Machine-learning estimates, not calculations

Within ML-estimated r2SCAN+rVV10, CuPd(110) deposited on WO₃(001) (remark: this method failed a lab check: a work of adhesion's change between two substrates) is found to have a work of separation W_sep of 0.73 J/m^2. MAX-phase Ti₂AlN(0001) deposited on bcc K(111) was studied in ML-estimated r2SCAN+rVV10, where its work of separation W_sep equals 1.06 J/m^2. hexagonal NbN(10-10) deposited on cubic CsH(100) was studied in ML-estimated r2SCAN+rVV10 (remark: this method failed a lab check: work of separation), where its work of separation W_sep equals 0.5 J/m^2. Within ML-estimated r2SCAN+rVV10, I41/amd Sn(110) on P4/mmm NbIr(100) is found to have a work of separation W_sep of 3.43 J/m^2. Within ML-estimated r2SCAN+rVV10, cubic LaRu₂(100) deposited on orthorhombic Y₃TaO₇(010) (remark: this method failed a lab check: work of separation) is found to have a work of separation W_sep of 2.15 J/m^2. tetragonal CuAl₂(101) deposited on orthorhombic BaCO₃(001) was studied in ML-estimated r2SCAN+rVV10 (remark: this method failed a lab check: work of separation), where its work of separation W_sep equals 0.49 J/m^2. Within ML-estimated r2SCAN+rVV10, Fm-3m ScS(100) on Pm-3m CuAu3(100) is found to have a work of separation W_sep of 1.75 J/m^2. Within ML-estimated r2SCAN+rVV10, α-Ti₃AlC₂(0001) deposited on trigonal BaSb₂O₆(10-11) (remark: this method failed a lab check: work of separation) is found to have a work of separation W_sep of 5.44 J/m^2. tetragonal Mn₂Au(110) deposited on cubic Xe(111) was studied in ML-estimated r2SCAN+rVV10 (remark: this method failed a lab check: work of separation), where its work of separation W_sep equals 0.21 J/m^2. Within ML-estimated r2SCAN+rVV10, rhombohedral KHoS₂(10-14) deposited on orthorhombic SnS(100) is found to have a work of separation W_sep of 0.58 J/m^2. hexagonal Tc(10-11) deposited on hexagonal AlN(11-20) was studied in ML-estimated r2SCAN+rVV10 (remark: this method failed a lab check: work of separation), where its work of separation W_sep equals 2.71 J/m^2. P42/mnm GeO2(100) on Pnma GaO2H(100) was studied in ML-estimated r2SCAN+rVV10, where its work of separation W_sep equals 2.02 J/m^2. Within ML-estimated r2SCAN+rVV10, fcc Ni(111) deposited on orthorhombic AlInN₂(010) [wurtzite (10-10)] (remark: this method failed a lab check: work of separation) is found to have a work of separation W_sep of 2.41 J/m^2. hcp Tl(0001) deposited on cubic BaZrO₃(100) was studied in ML-estimated r2SCAN+rVV10 (remark: this method failed a lab check: work of separation), where its work of separation W_sep equals 0.61 J/m^2. Within ML-estimated r2SCAN+rVV10, Pna21 CdP2(100) on Fd-3m C(110) is found to have a work of separation W_sep of 1.96 J/m^2. trigonal Tm₂O₂S(0001) deposited on orthorhombic Ca₃AsN(110) was studied in ML-estimated r2SCAN+rVV10, where its work of separation W_sep equals 1.17 J/m^2.